Neural-network predictions for known or invented materials (not first-principles results)

With ML-r2SCAN+rVV10, we obtain for P2Te2Se (02-21) (R-3m) (from the bulk band edges) an ionization potential of 4.96 eV.